Estimates for ideal, clean interfaces

surrogate r2SCAN+rVV10 gives Ta2C(0001) (P-3m1) deposited on K2Pt(111) (Fm-3m) (remark: this method failed a lab check: work of separation) a work per unit area to separate the interface into two free surfaces of 2.1 J m-2.

surrogate r2SCAN+rVV10 gives Pm-3m NiAl(110) on Pm-3m UO3(110) (remark: this method failed a lab check: work of separation) a work per unit area to separate the interface into two free surfaces of 1.6 J m-2.